All values below are estimates from a machine-learned model of what the named method would give, not calculations or measurements. Some random noise has been added.

The E<sub>b</sub> (positive means attraction) for neutral defects for germanium-site manganese complexed with germanium-site sulfur (Mn<sub>Ge</sub>–S<sub>Ge</sub>) in zinc-blende GeSi (ordered alloy), according to ML-HSE06, is about 2.06 eV.
The ML-HSE06 functional places the binding energy of the complex (isolated defects minus complex) for neutral defects for Hf on Zr's site next to Zn on Zr's site in monoclinic ZrO2 (P21/c) at 0.4 eV.
The short answer is that the ML-HSE06 binding energy (positive if they attract) (between neutral defects) for the Ta interstitial paired with Te at a substitutional site in diamond cubic silicon (Fd-3m, cubic) is 0.33 eV.
Turning to beryllium on the Si sublattice at the interface of Ni2Ge on Si (110) (remark: an idealized interface), the ML-r²SCAN best-site segregation energy (interface minus semiconductor interior) amounts to -2.0 eV.
For the relaxed work of adhesion for the Fe (110)/MoB (112) interface with 6.1 atoms/nm² of nitrogen (remark: this method has passed no lab check, and failed one on pairs that react), the ML-r2SCAN+rVV10 value is 3.0 J m⁻².
Note that the ML-r²SCAN interfacial dopant segregation energy for a single tin atom replacing Si at the interface that SiGe (110) forms with V (remark: an idealized interface) is -0.05 eV.
The ML-HSE06 prediction for the total cluster binding energy of a cluster of one Al and two Zn substituted next to a vacancy in diamond-cubic Ge (remark: all defects neutral) is 2.2 eV.
If ML-r2SCAN+rVV10 is used for an interface holding 0.82 ML of oxygen between Ag (001) and MoSi2 (001) (remark: this method has passed no lab check, and failed one on pairs that react), the resulting relaxed work of separation (impurity left on the energetically preferred surface) is about 0.88 J m⁻².
Applied to the phosphorus-copper pair (P_O–Cu_i) in quartz-type germanium dioxide, ML-HSE06 gives the pair binding energy (positive if bound) for neutral pair from neutral constituents as 3.5 eV.
The ML-r²SCAN prediction for the interfacial segregation energy (energy at the preferred interface site, taking the semiconductor interior as zero) of antimony occupying one Si site located at the Si (111)/Bi boundary (remark: an idealized interface) is about -1.24 eV.
